Q: What does ML-HSE06 + SOC give for Zn0.1875Cd0.8125Se/Al0.1875Ga0.8125As0.5625Sb0.4375 on InP(001) (remark: this method failed a lab check)?
A: The valence-band edge of Zn0.1875Cd0.8125Se above that of Al0.1875Ga0.8125As0.5625Sb0.4375 is -1.09 eV.